I-42m Cu2ZnSiTe4(001) on P63mc CdS(10-10) | ML-r2SCAN+rVV10 (remark: this method failed a lab check) | work of separation 0.57 J/m²
GeSe(001) on top of RbCaF₃(110), coincidence cell 2 | ML-r2SCAN+rVV10 (remark: this method failed a lab check) | work of separation 0.33 J/m²
Pm-3m TlCl(100) on I-4 Cu2ZnSnSe4(001) | ML-r2SCAN+rVV10 (remark: this method failed a lab check) | work of separation 0.44 J/m²
Fd-3m LaRh2(111) on Pnnm OsAs2(010) | ML-r2SCAN+rVV10 (remark: this method failed a lab check) | work of separation 2.53 J/m²